Crystal	Space group	Theory	Specific heat cv at 298 K [kJ/(kg K)]
Cd₂MnHfO₆	#146	ML-r2SCAN+U	0.359
InGeF₇	#4	ML-r2SCAN meta-GGA	0.565
CoGd₂IrO₈	#107	ML-r2SCAN+U	0.336
Ba₂SnHfO₆	#14	ML-r2SCAN meta-GGA	0.307
Ge2(PO4)F	C2/c	ML-r2SCAN+U	0.559
Pd₂TeS₃	#6	ML-r2SCAN+rVV10	0.315
Sr5Si2N6	C2/c	ML-r2SCAN meta-GGA	0.429
MgZrTiB₆	#183	ML-r2SCAN meta-GGA	0.615
Cu5O4Cl	P21/m	ML-r2SCAN+U	0.491
NiV₂O₆	#15	ML-r2SCAN+U	0.636
Zr2Si2Te15P4	Cmc21	ML-r2SCAN meta-GGA	0.237
Gd₄B₂PO₉	#187	ML-r2SCAN meta-GGA	0.349
LiSnB₂O₅	#62	ML-r2SCAN meta-GGA	0.616
RbGdMnS3	Cmcm	ML-r2SCAN+rVV10	0.352
Cs₄CuAgP₂	#12	ML-r2SCAN+rVV10	0.250
NaNpO2(ZrO3)	Pmn21	ML-r2SCAN meta-GGA	0.381
Be₂(BO₃)(OH)	#61	ML-r2SCAN meta-GGA	1.02
Cd₄Fe₆Si₅O₂₀	#1	ML-r2SCAN meta-GGA	0.509
NaCaAsO4	Cmcm	ML-r2SCAN meta-GGA	0.663
CrNb₃(PO₄)₆	#146	ML-r2SCAN+U	0.599
PRhO₄	#88	ML-r2SCAN meta-GGA	0.482
AgNi₂NbTe₄	#111	ML-r2SCAN meta-GGA	0.231
La₃V₄Cu₃Te₈	#75	ML-r2SCAN meta-GGA	0.237
LaAl₃N₄	#8	ML-r2SCAN meta-GGA	0.506
Tm₃S₂F₅	#62	ML-r2SCAN meta-GGA	0.327
Ag₅(PO₄)Te	#129	ML-r2SCAN meta-GGA	0.298
Mn2GaSi	P312	ML-r2SCAN meta-GGA	0.435
RbRu₃Br₃Cl₄	#163	ML-r2SCAN+U+rVV10	0.330
NaTl₂GaS₄	#62	ML-r2SCAN meta-GGA	0.292
Ba₂BFeS₅	#36	ML-r2SCAN+rVV10	0.395
YCuZnAs2	P3m1	ML-r2SCAN meta-GGA	0.325
Sr₃Sn₂TiO₉	#164	ML-r2SCAN+U	0.435